Machine-learning estimates, not calculations

Task: estimate the ML-predicted r2SCAN+rVV10 result for R-3c Ni3C(01-12) on I4/mcm Ta2Si(112).
Answer: work of separation 5.4 J/m²

Task: estimate the ML-predicted r2SCAN+rVV10 result for Pt(001)/TiAl-terminated antiperovskite-type Ti₃AlC(001) (remark: this method has passed no lab check, and failed one on pairs that react).
Answer: work of separation 5.3 J/m²

Task: estimate the ML-predicted r2SCAN+rVV10 result for NiAl(110)/In₂O₃(11−20) (corundum type) (remark: this method failed a lab check: a work of adhesion's change between two substrates).
Answer: work of separation 1.9 J/m²

Task: estimate the ML-predicted r2SCAN+rVV10 result for pyrite-type PdSb₂(100)/MgCu2-type HfMo₂(111).
Answer: work of separation 3.3 J/m²

Task: estimate the ML-predicted r2SCAN+rVV10 result for P42/mnm TiO2(100) on R-3m RbSmSe2(10-14).
Answer: work of separation 0.7 J/m²

Q: What does ML-predicted r2SCAN+rVV10 give for cubic CuI(110)/hexagonal KSnAs(10-10)?
A: The work of separation is 0.4 J/m².

Task: estimate the ML-predicted r2SCAN+rVV10 result for Fe(110) on NaTaO3(001) (orthorhombic perovskite structure) (remark: this method failed a lab check: a work of adhesion's change between two substrates).
Answer: work of separation 1.4 J/m²

Q: What does ML-predicted r2SCAN+rVV10 give for Ni(001)/rock salt-type KBr(110) (remark: this method failed a lab check: a work of adhesion's change between two substrates)?
A: The work of separation is 0.6 J/m².

Q: What does ML-predicted r2SCAN+rVV10 give for Ru(0001)/K2NiF4-type Sr₂TiO₄(001) (remark: this method failed a lab check: a work of adhesion's change between two substrates)?
A: The work of separation is 1 J/m².

Task: estimate the ML-predicted r2SCAN+rVV10 result for cubic Cu₃Au(100)/cubic CsAu(100) (remark: this method failed a lab check: work of separation).
Answer: work of separation 1.5 J/m²

Task: estimate the ML-predicted r2SCAN+rVV10 result for cubic BaO(100)/orthorhombic SrBi₂Ta₂O₉(100).
Answer: work of separation 1.3 J/m²

Q: What does ML-predicted r2SCAN+rVV10 give for Ir(001) on NiSi(111) (MnP structure) (remark: this method has passed no lab check, and failed one on pairs that react)?
A: The work of separation is 4.9 J/m².